Rough figures, taken from calculations and perturbed at random

[approximate HSE] ordered Hf0.5Zr0.5O2 (Pc), N at the O position next to Sr at the Hf position (NO–SrHf), alloy in an ordered configuration: binding energy (isolated defects minus complex) for EF at the CBM = -1.1 eV
[approximate HSE] β-Si3N4 (P6_3/m), O interstitial next to an O interstitial (O_{i}–O_{i}) (remark: O_i–O_i can rearrange into a lower defect; the host may rearrange around O_i(-2)): binding energy (isolated defects minus complex) for O_{i}^{2-} + O_{i}^{0} ⇌ (O_{i}–O_{i})^{2-} = 1.92 eV
[approximate HSE] monoclinic ZrO2 (P21/c), Ta on Zr's site next to interstitial H: binding energy (isolated defects minus complex) for neutral pair from neutral constituents = 2.17 eV
[approximate HSE] beta-Ga2O3 (C2/m), Li at the Ga position next to N at the O position (LiGa–NO): binding energy (isolated defects minus complex) for neutral pair from neutral constituents = 1.77 eV
[approximate HSE] monoclinic HfO2 (P2_1/c), Ca at the Hf position next to Ti at the Hf position (CaHf–TiHf): binding energy (isolated defects minus complex) for Ca_{Hf}^{2-} + Ti_{Hf}^{1-} ⇌ (Ca_{Hf}–Ti_{Hf})^{3-} = -0.38 eV
[approximate HSE] GaN, Fe at the Ga position next to Zn at the Ga position (FeGa–ZnGa): binding energy (isolated defects minus complex) for Fe_{Ga}^{0} + Zn_{Ga}^{0} ⇌ (Fe_{Ga}–Zn_{Ga})^{0} = 0.58 eV
[approximate HSE] corundum (Al2O3), Hf at the Al position next to a H interstitial (Hf_{Al}–H_{i}): binding energy (isolated defects minus complex) for Hf_{Al}^{1+} + H_{i}^{1-} ⇌ (Hf_{Al}–H_{i})^{0} = 1.86 eV
[approximate HSE] Ge, substitutional B dopant next to a substitutional Sb dopant (BGe–SbGe): binding energy (isolated defects minus complex) for B_{Ge}^{1-} + Sb_{Ge}^{1+} ⇌ (B_{Ge}–Sb_{Ge})^{0} = 0.54 eV
[approximate HSE] InP, Be at the In position next to P on the In site (BeIn–PIn): binding energy (isolated defects minus complex) for Be_{In}^{1-} + P_{In}^{1+} ⇌ (Be_{In}–P_{In})^{0} = 0.46 eV